Output of a DFT surrogate for real and hypothetical materials

When Rh(111) on Hf-ended SrHfO3(101) (orthorhombic perovskite structure) is calculated with ML-r2SCAN+rVV10 with HSE06 band edges, the barrier height ΦBn is 3.1 eV.
When the palladium (001)/Ca-ended orthorhombic perovskite-type calcium zirconate (010) interface is calculated with ML-r2SCAN+rVV10 with HSE06 band edges, the barrier height ΦBn is 2.6 eV.
We ran ML-r2SCAN+rVV10 with HSE06 band edges on the platinum (001)/M′-fergusonite-type yttrium tantalate (010) interface and found that its barrier height ΦBn is 1.9 eV.
When CuPd(110) on Si3N4(10−10) (α-silicon nitride structure) is calculated with ML-r2SCAN+rVV10 with HSE06 band edges, the barrier height ΦBn is 4.3 eV.
We ran ML-r2SCAN+rVV10 with HSE06 band edges on the zinc (0001)/K-ended cubic perovskite-type potassium magnesium fluoride (001) interface and found that its barrier height ΦBn is 4.9 eV.
We ran ML-r2SCAN+rVV10 with HSE06 band edges on the CuPd (110)/lithium metasilicate-type lithium metasilicate (100) interface and found that its barrier height ΦBn is 3.7 eV.
When Pt(001) on YF3(010) (β-YF3 structure) is calculated with ML-r2SCAN+rVV10 with HSE06 band edges, the barrier height ΦBn is 4.8 eV.
We ran ML-r2SCAN+rVV10 with HSE06 band edges on the potassium (110)/rhombohedral trifluoride-type aluminum fluoride (01−12) interface and found that its barrier height ΦBn is 1.5 eV.
When the silver (111)/rock salt-type lithium fluoride (110) interface is calculated with ML-r2SCAN+rVV10 with HSE06 band edges, the barrier height ΦBn is 6.1 eV.
We ran ML-r2SCAN+rVV10 with HSE06 band edges on Fe(110) on ZrSiO4(100) (zircon structure) and found that its barrier height ΦBn is 2.0 eV.
When the titanium nitride (001)/β-YF3-type yttrium fluoride (001) interface is calculated with ML-r2SCAN+rVV10 with HSE06 band edges, the barrier height ΦBn is 2.9 eV.
We ran ML-r2SCAN+rVV10 with HSE06 band edges on the palladium (111)/spinel-type magnesium gallate (001) interface and found that its barrier height ΦBn is 2.1 eV.
When Pt(001) on LiGaO2(100) (β-NaFeO2 structure) is calculated with ML-r2SCAN+rVV10 with HSE06 band edges, the barrier height ΦBn is 2.2 eV.
We ran ML-r2SCAN+rVV10 with HSE06 band edges on the cobalt aluminide (110)/zircon-type hafnium silicate (100) interface and found that its barrier height ΦBn is 2.6 eV.
We ran ML-r2SCAN+rVV10 with HSE06 band edges on NiAl(110) on Al2SiO5(001) (andalusite structure) and found that its barrier height ΦBn is 3.4 eV.
We ran ML-r2SCAN+rVV10 with HSE06 band edges on Pt(001) on HfGeO4(112) (scheelite structure) and found that its barrier height ΦBn is 3.3 eV.
We ran ML-r2SCAN+rVV10 with HSE06 band edges on the AgMg (110)/orthorhombic perovskite-type strontium hafnate (001) interface and found that its barrier height ΦBn is 1.6 eV.
We ran ML-r2SCAN+rVV10 with HSE06 band edges on the thallium (0001)/fluorite-type strontium fluoride (111) interface and found that its barrier height ΦBn is 3.0 eV.
When the thallium (0001)/Zr-ended orthorhombic perovskite-type calcium zirconate (010) interface is calculated with ML-r2SCAN+rVV10 with HSE06 band edges, the barrier height ΦBn is 2.0 eV.
We ran ML-r2SCAN+rVV10 with HSE06 band edges on Al3Sc(111) on TiO2-ended SrTiO3(001) (cubic perovskite structure) and found that its barrier height ΦBn is 0.1 eV.
When the CuPd (110)/carbon (110) (diamond type) interface is calculated with ML-r2SCAN+rVV10 with HSE06 band edges, the barrier height ΦBn is 4.1 eV.
We ran ML-r2SCAN+rVV10 with HSE06 band edges on Mg(0001) on Ca-ended CaZrO3(010) (orthorhombic perovskite structure) and found that its barrier height ΦBn is 1.1 eV.
We ran ML-r2SCAN+rVV10 with HSE06 band edges on the bismuth (0001)/Sn-ended orthorhombic perovskite-type strontium stannate (010) interface and found that its barrier height ΦBn is 1.0 eV.
We ran ML-r2SCAN+rVV10 with HSE06 band edges on the rhenium (0001)/fluorite-type thorium dioxide (111) interface and found that its barrier height ΦBn is 2.3 eV.
When the palladium (001)/carbon (001) (diamond type) interface is calculated with ML-r2SCAN+rVV10 with HSE06 band edges, the barrier height ΦBn is 4.5 eV.
When the tin (100)/zirconia (001) (baddeleyite type) interface is calculated with ML-r2SCAN+rVV10 with HSE06 band edges, the barrier height ΦBn is 1.2 eV.
When the nickel (111)/orthorhombic perovskite-type yttrium orthoaluminate (010) interface is calculated with ML-r2SCAN+rVV10 with HSE06 band edges, the barrier height ΦBn is 4.1 eV.
We ran ML-r2SCAN+rVV10 with HSE06 band edges on the cadmium (0001)/zircon-type yttrium orthovanadate (100) interface and found that its barrier height ΦBn is 0.3 eV.
We ran ML-r2SCAN+rVV10 with HSE06 band edges on the cadmium (0001)/orthorhombic perovskite-type sodium tantalate (010) interface and found that its barrier height ΦBn is 0.5 eV.
When TiAl(101) on Na2O(111) (antifluorite structure) is calculated with ML-r2SCAN+rVV10 with HSE06 band edges, the barrier height ΦBn is 2.4 eV.
When Ir(001) on Sb2O3(100) (valentinite structure) is calculated with ML-r2SCAN+rVV10 with HSE06 band edges, the barrier height ΦBn is 1.7 eV.
We ran ML-r2SCAN+rVV10 with HSE06 band edges on the rhenium (0001)/rutile-type tin dioxide (101) interface and found that its barrier height ΦBn is 0.0 eV.